Machine-learning estimates, not calculations

w-AlN, Na substituting for Al paired with a single C atom replacing Al at nearest-neighbour distance by ML-predicted HSE06 (remark: shallow levels aren't counted) => 0/-1 ionization level above the VBM 1.55 eV
cuprite (Cu2O), one Cr atom in an interstitial position paired with an extra Cl atom between lattice sites at nearest-neighbour distance by ML-predicted HSE06 => pair binding energy (Cl_i(-1) + Cr_i(+1) → Cl_i–Cr_i(0)) 1 eV
α-Al2O3, Sr on Al's site next to interstitial Ni by ML-predicted HSE06 => neutral complex dissociation energy 4.05 eV
zinc-blende GaAs in F-43m, 1NN complex of Al substituting for Ga with Si at a site normally held by As by estimated HSE06 (remark: shallow levels aren't counted) => 0/-1 thermodynamic level below the CBM 1.34 eV
β-Ga2O3, Ca_Ga-Na_Ga complex by surrogate HSE06 => binding energy of the complex formed via Ca_Ga(-1) + Na_Ga(-2) → Ca_Ga–Na_Ga(-3) -0.78 eV
bulk hexagonal BN, Be substituting for B as a nearest neighbour of Li on the B sublattice by ML-HSE06 (remark: shallow levels aren't counted) => thermodynamic charge transition level (-1/-2) from the valence band 2.93 eV
SnO in P4/nmm, Mn migration by the interstitial mechanism, tetragonal, charge 0 by ML-predicted HSE06 => hopping barrier for long-range diffusion 0.62 eV
diamond-cubic Ge in Fd-3m, nearest-neighbour pair of a vacancy left by a missing Ge atom and Zn on the Ge sublattice by ML-estimated HSE06 => binding energy evaluated at the valence band's top 1.34 eV
monoclinic HfO2, F_O-Li_i pair by ML-estimated HSE06 => binding energy (positive if they attract) (F_O(+1) + Li_i(+1) → F_O–Li_i(+2)) -0.19 eV
C in Fd-3m, Nb on C's site next to interstitial H by ML-HSE06 => energy released by the reaction Nb_C(0) + H_i(-1) → Nb_C–H_i(-1) 1.33 eV
SiC, mobile interstitial Ru with charge 0, 3C by ML-r2SCAN => migration barrier 2.24 eV
bulk 2H-MoS2, Zr-on-Mo substitution next to a single Na interstitial by surrogate HSE06 => binding energy with pair and constituents neutral 2.25 eV
Hf0.5Zr0.5O2 in hafnia's polar orthorhombic form, with Hf and Zr in alternate (001) planes, W-on-Hf substitution adjacent to the Zr monovacancy by estimated HSE06 => E_B (neutral) 4.23 eV
rutile SnO2 in P42/mnm, Ta_Sn-Na_i complex by surrogate HSE06 => binding energy evaluated at the conduction band's bottom -0.28 eV
hexagonal La2O3, C_La-Sr_La complex by ML-HSE06 => binding energy in the neutral charge state 4.68 eV
WSe2 in P63/mmc, P migration by the interstitial mechanism, bulk 2H, charge +1 by ML-predicted r2SCAN => migration barrier 1.08 eV